Calculated results with some random noise added

approximate HSE06 run on monoclinic ZrO2 (P2_1/c), C_O–Al_Zr center (remark: the host may rearrange around Al_Zr–C_O(+5); Al_Zr–C_O(+5) may not be converged; the host may rearrange around Al_Zr(+1); C_O(+6) may not be converged) finished: binding energy E_b (energy cost of separating the pair) for Fermi level at the host's own trapped hole's level = 1.66 eV
approximate HSE06 run on 4H-SiC (P63mc), C on Si's site next to Mg on Si's site finished: donor level (+1/0) above E_v = 0.52 eV
approximate HSE06 run on cubic Sc2O3 (Ia-3), Vac_O–N_O center (remark: at or just beyond a band edge in HSE06) finished: double acceptor level (−1/−2) below E_c = 0.27 eV
approximate HSE06 run on 2H-WSe2, O_Se–Cl_Se center finished: binding energy E_b (energy cost of separating the pair) for E_F at midgap = -0.13 eV
approximate HSE06 run on tetragonal rutile SnO2, Nb_Sn–Ga_Sn center finished: binding energy E_b (energy cost of separating the pair) for Ga_Sn⁻¹ + Nb_Sn⁺¹ -> (Ga_Sn–Nb_Sn)⁰ = 0.86 eV
approximate r²SCAN run on wurtzite GaN (P6_3mc), migration of the Al_Ga–Vac_Ga pair, charge state -3 finished: 2D migration barrier in the (0 0 1) plane = 1.91 eV
approximate r²SCAN run on fcc Ag (Fm-3m), migration of the Ga_Ag–Vac_Ag pair finished: 3D migration barrier = 0.2 eV
approximate HSE06 run on wurtzite BeO (P6_3mc), B_Be–B_Be center finished: binding energy E_b (energy cost of separating the pair) for B_Be⁺¹ + B_Be⁺¹ -> (B_Be–B_Be)⁺² = -0.85 eV
approximate HSE06 run on GeO2 (P42/mnm), F migration by the interstitial mechanism, rutile, charge +1 finished: migration energy (E_m) parallel to [1 -1 0] = 1.98 eV
approximate HSE06 run on 2H-MoS2, H_i–W_Mo center finished: donor level (+1/0) above E_v = 1.12 eV
approximate HSE06 run on beta-Ga2O3, S_O–Mg_Ga center finished: transition level (+1/−1) above E_v = 2.02 eV
approximate HSE06 run on corundum Al2O3 (R-3c), migration of the Zr_Al–Vac_Al pair, charge state -2 finished: 3D migration barrier = 2.8 eV
approximate HSE06 run on bixbyite In2O3 (Ia-3), Si_In–Ga_In center finished: binding energy E_b (energy cost of separating the pair) for E_F at the CBM = 0.19 eV
approximate HSE06 run on wurtzite AlN (P63mc), C on N's site next to C on N's site finished: binding energy E_b (energy cost of separating the pair) for neutral pair from neutral constituents = 0.62 eV
approximate HSE06 run on monoclinic HfO2 (P2_1/c), S_O–La_Hf center (remark: a level of La_Hf–S_O may be missing) finished: binding energy E_b (energy cost of separating the pair) for La_Hf⁻¹ + S_O⁰ -> (La_Hf–S_O)⁻¹ = 0.81 eV
approximate HSE06 run on zinc-blende InP (F-43m), P_In–Be_In center finished: binding energy E_b (energy cost of separating the pair) for E_F at the VBM = 0.82 eV